Estimated by a model fitted to DFT

{"compound": "4H-SiC", "system": "Pt_{C}–Cl_{i} pair", "method": "ML-predicted HSE06", "remark": "shallow levels aren't counted", "(+2/+1) double donor level above the valence band [eV]": 0.89}
{"compound": "Si", "system": "Li_{i}–Mn_{i} pair", "method": "estimated HSE06", "remark": "shallow levels aren't counted", "(+2/+1) double donor level above the valence band [eV]": 0.62}
{"compound": "HfO2", "space_group": "P21/c", "system": "migration of the Re interstitial, monoclinic, +2 charge state", "method": "ML-predicted r²SCAN", "migration barrier [eV]": 3.39}
{"compound": "GaN", "system": "Li_{Ga}–Na_{Ga} pair", "method": "ML-predicted HSE06", "remark": "shallow levels aren't counted", "(−3/−4) transition level above the valence band [eV]": 2.76}
{"compound": "beta-Ga2O3", "space_group": "C2/m", "system": "Zr_{Ga}–Ni_{i} pair", "method": "surrogate HSE06", "binding energy E_b (> 0 is attractive) for neutral pair from neutral constituents [eV]": 0.07}
{"compound": "Al2O3", "space_group": "R-3c", "system": "Ni migration by the interstitial mechanism, corundum, charge +1", "method": "ML-HSE06", "migration barrier [eV]": 2.01}